Machine-learning estimates, not calculations

| formula | symmetry | system | method | remark | result |
|---|---|---|---|---|---|
| 2H-AlN | - | Mo on Al's site next to interstitial K | surrogate HSE06 | shallow levels aren't counted | position of the +1/0 level above the VBM 3.89 eV |
| zinc-blende GaAs | - | first-neighbour pair formed by interstitial Cu and the K_i defect | estimated HSE06 | shallow levels aren't counted | position of the +2/0 level above the VBM 0.99 eV |
| 4H-SiC | - | complex of a Co atom at an interstitial site and an extra, interstitial N atom | ML-HSE06 | shallow levels aren't counted | transition level for +2/+1 relative to the VBM 0.44 eV |
| monoclinic HfO2 | - | single Mn atom replacing Hf immediately neighbouring the Si_Hf substitutional defect | ML-estimated HSE06 | shallow levels aren't counted | -1/-2 level, VBM-referenced 2.79 eV |
| beta-Ga2O3 | C2/m | Fe-on-Ga substitution and Fe occupying one Ga site on neighbouring sites | estimated HSE06 | - | binding energy evaluated at mid-gap 0.1 eV |
| alpha-Al2O3 | R-3c | B on Al's site next to Cl on O's site | ML-estimated HSE06 | shallow levels aren't counted | ε(+3/+2) referenced to the valence band edge 0.07 eV |
| BN | F-43m | C on N's site next to interstitial Fe | ML-estimated HSE06 | shallow levels aren't counted | transition level above valence band (+1/0) 2.78 eV |
| silicon | - | complex of substitutional bismuth on the silicon sublattice and a manganese interstitial | ML-HSE06 | - | binding energy (positive if they attract) (Bi_Si(+1) + Mn_i(0) → Bi_Si–Mn_i(+1)) 0.17 eV |